# Output of a DFT surrogate for known or invented materials (not calculations)

We ran ML-HSE06 on a learned potential's paths on Zn migration by the interstitial mechanism in ZnSe (F-43m) (charge: 2, path: the easiest) and found that its activation energy for migration is 0.58 eV.

We ran ML-hybrid DFT (HSE06) on S vacancy in RbDyS2 (R-3m) (remark: further charges may be stable; 4f levels left out) and found that its (+/0) defect level above the top of the valence band is 2.91 eV.

We ran ML-r2SCAN+rVV10 on Pt(111) deposited on CaZrO3(001) (orthorhombic perovskite structure) (remark: this method failed a lab check) and found that its ideal work of separation is 1.43 J/m2.

We ran ML-DFT (r2SCAN) on Y3MgNiAs4Ir3Rh (P-4m2) and found that its formation energy from the elements is -0.93 eV per atom.

We ran ML-r2SCAN with HSE06's shift on amorphous 29.9B2O3·41.6TiO2·15.6SiO2·13ZrO2 (remark: a learned potential made the glass; this method failed a lab check) and found that its predicted band gap energy by the Tauc method is 4.45 eV.

We ran ML-r2SCAN+rVV10 on SrPbS4 (P4/nbm, #125) (remark: without LO-TO splitting) and found that its highest phonon wavenumber at q = 0 (without LO–TO splitting) is 469 cm^-1.

We ran ML-r2SCAN with HSE06 band edges on a ScB2 contact on 3C-SiC(110) (remark: this method failed a lab check) and found that its n-type Schottky barrier is 0.65 eV.

We ran ML-r2SCAN+rVV10 with HSE06 band edges on the Ta2C(01-11) (P-3m1)/Lu2Si2O7(110) (C2/m) contact (remark: this method failed a lab check) and found that its n-type Schottky barrier is 1.91 eV.

When MgRh2O4(100) (Fd-3m) grown on K2O(111) (Fm-3m) is calculated with ML-r2SCAN+rVV10 (remark: this method failed a lab check), the ideal work of separation is 1.62 J/m2.

When an OsB2 contact on ZnO(10-10) is calculated with ML-DFT (r2SCAN), the interfacial energy σ is 1.49 J/m2.

We ran ML-DFT (r2SCAN) on Al4AsP3 (I-42m, #121) and found that its predicted VBM–CBM gap is 1.82 eV.

We ran ML-hybrid DFT (HSE06) on C12H20OS4 (P-1, #2) and found that its optical permittivity ε_opt is 2.88.

We ran ML-HSE06 + SOC on the Si1−xGex (x = 0.28125)–Al0.5Ga0.5As0.5625P0.4375 heterointerface (substrate: GaAs(110)) (remark: this method failed a lab check) and found that its band offset VBM(Si0.71875Ge0.28125) − VBM(Al0.5Ga0.5As0.5625P0.4375) is 0.53 eV.

We ran ML-DFT (r2SCAN) on amorphous In65W21Ga14 oxide (remark: a learned potential made the glass) and found that its dielectric constant κ (static) is 15.6.

We ran ML-r2SCAN+rVV10 on a (1 1 0) slab of Cd7P10 (Fdd2, #43) and found that its IP is 4.98 eV.

We ran ML-hybrid DFT (HSE06) on Zr2Ag2AuF2 (R3m, #160) and found that its predicted VBM–CBM gap is 0.00 eV.

When Bi3RuO6 (C2/c) is calculated with ML-r2SCAN+rVV10 (remark: without LO-TO splitting), the highest phonon wavenumber at q = 0 (without LO–TO splitting) is 633 cm^-1.

We ran ML-HSE06 + SOC on In0.9375Al0.0625As0.5P0.5/In0.875Al0.125As on GaSb(001) (remark: this method failed a lab check) and found that its band offset CBM(In0.875Al0.125As) − CBM(In0.9375Al0.0625As0.5P0.5) is -0.15 eV.

We ran ML-hybrid DFT (HSE06) on Cs2W2O7 (P-1) and found that its predicted VBM–CBM gap is 5.64 eV.

When the GaAs1−xSbx (x = 0.9375)–InxAl1−xAs (x = 0.1875) heterointerface (substrate: InP(110)) is calculated with ML-HSE06 + SOC (remark: this method failed a lab check), the band offset VBM(GaAs0.0625Sb0.9375) − VBM(In0.1875Al0.8125As) is 1.23 eV.

When amorphous Nb56Al44 oxide is calculated with ML-r2SCAN+rVV10 (remark: a learned potential made the glass), the mass per unit volume is 4.03 g cm⁻³.

When AuGa2AsTe2 (Cmc2_1, #36) is calculated with ML-r2SCAN+rVV10, the incompressibility is 56 GPa.

When Si-Hf-O glass (cation ratio Si:Hf = 63:37) is calculated with ML-r2SCAN with HSE06's shift (remark: a learned potential made the glass; this method failed a lab check), the predicted band gap energy by the Tauc method is 6.17 eV.

When a (0 0 1) slab of BaMg2Te (P4/nmm, #129) is calculated with ML-DFT (r2SCAN), the work function is 1.79 eV.